## orthorhombic ZnTeO4 in Pbcn, #60
ML-r2SCAN results
static dielectric constant: 14.0

## tetragonal Sc6C2N in I4mm, #107
ML-r2SCAN results
r2SCAN plasma frequency: 2.07 eV

## triclinic In2Ca7O10 in P-1, #2
ML-r2SCAN results
estimated bandgap: 3.40 eV

## trigonal Ru2RbCs3O8 in P-3m1, #164
ML-r2SCAN results
remark: without LO-TO splitting
highest phonon wavenumber at q = 0 (without LO–TO splitting): 871 cm^-1

## triclinic C12H14BrRhN2 in P-1, #2
ML-r²SCAN+rVV10 results
estimated bandgap: 2.43 eV

## a-Ge0.67Sc0.26Ti0.07OxNy (N/(N+O) = 0.08)
an ML model of a learned potential results
mass density: 3.75 g/cc

## AlB2-type YSi2 (10-11) on Ge (111)
ML-r²SCAN+rVV10 results
remark: this method failed a lab check
ideal work of separation: 1.61 J/m^2

## Fm-3m NaH(100) on P42/mnm MgTa2O6(100)
ML-r²SCAN+rVV10 results
remark: this method failed a lab check
ideal work of separation: 0.42 J/m^2

## a-Pb0.68Te0.21Ba0.11O1.21
ML-r2SCAN results
remark: a learned potential made the glass
static relative permittivity εr: 17.3

## largely disordered BaMo on top of Al2O3
ML-r2SCAN results
remark: a learned potential made the glass; this method failed a lab check
EWF: 3.14 eV

## rhombohedral Ta4TiC5 in R-3m, #166, (01-12)-oriented surface
ML-r2SCAN results
workfunction: 3.77 eV

## monoclinic Ga6Rb6Se13S2 in P21, #4, (100)-oriented surface, from the bulk band edges
ML-r2SCAN results
IP: 4.70 eV

## triclinic RhNiSe6 in P-1, #2
ML-r2SCAN results
modulus of elasticity in shear: 22.6 GPa

## Zn2AlSbSe2 in C222
ML-r2SCAN results
modulus of elasticity in shear: 29.2 GPa

## crystalline V3ScN4 on top of HfO2
ML-r2SCAN results
remark: a learned potential made the glass; this method failed a lab check
EWF: 3.89 eV

## tetragonal Cd4Pd in I4/m, #87
ML-r²SCAN+rVV10 results
estimated bandgap: 0.00 eV

## Sc0.7Co0.2Zr0.1 amorphous alloy
ML-r2SCAN results
remark: a learned potential made the glass
formation energy: 0.01 eV atom⁻¹

## orthorhombic Ni9Rb6C2S15 in Pnma, #62
ML-r²SCAN+rVV10 results
estimated bandgap: 0.77 eV

## Mg3Sr on amorphous ZrO2
ML-r2SCAN results
remark: a learned potential made the glass
work of separation with slabs frozen at the interface geometry: 2.27 J/m^2

## InP0.375Sb0.625/Si0.375Ge0.625 on Ge(001)
ML-HSE06 with spin–orbit coupling results
remark: this method failed a lab check
valence band discontinuity ΔEv (positive if higher in InP0.375Sb0.625): 0.66 eV

## amorphous Si96Al4 oxynitride with 8% N
ML-r2SCAN results
remark: a learned potential made the glass
estimated E_gap (incl. tail states): 4.42 eV

## AgBr (100) on top of CuInS2 (101)
ML-r²SCAN+rVV10 with HSE06 band edges results
valence band discontinuity ΔEv (positive if higher in AgBr): -0.41 eV

## β-(AlxGa1−x)2O3 (x = 0.375)–β-AlxIn1−xGaO3 (x = 0.5) heterointerface, coherently strained to (001)-oriented β-Al0.25Ga1.75O3
an ML model of a dielectric-dependent hybrid with spin–orbit coupling results
remark: this method failed a lab check
conduction band discontinuity ΔEc (positive if higher in β-Al0.5In0.5GaO3): -0.71 eV

## SrCO3 (100) on trigonal SiO2 (01-11)
ML-r²SCAN+rVV10 results
remark: this method failed a lab check
ideal work of separation: 1.51 J/m^2

## Mn2SiO5 in I41/amd
ML-r2SCAN results
formation energy from the elements: -2.40 eV atom⁻¹

## BiMnGaO5 in P-1
ML-r²SCAN+U results
bulk modulus K: 119 GPa

## a-Zr0.63Si0.16Al0.16Hf0.05OxNy (N/(N+O) = 0.36)
ML-r²SCAN+rVV10 results
remark: a learned potential made the glass
mass density: 5.11 g/cc

## a-Zr0.49Nb0.48Li0.03O2.195
ML-r2SCAN results
remark: a learned potential made the glass
static relative permittivity εr: 23.1

## Ta3N5 (110) on MgAl2Se4 (0001), fit 2
ML-r²SCAN+rVV10 results
remark: this method failed a lab check
ideal work of separation: 0.36 J/m^2

## K6HgSe4 in P63mc, (10-10) surface, from the bulk band edges
ML-r²SCAN+rVV10 results
IP: 3.06 eV

## orthorhombic C6H3Cl2OAu in C222, #21
ML-r²SCAN+rVV10 results
estimated bandgap: 2.47 eV

## orthorhombic Pt4Sn3Cr3Sr6 in Cmcm, #63, (010)-oriented surface
ML-r2SCAN results
surface energy per unit area: 0.62 J/m^2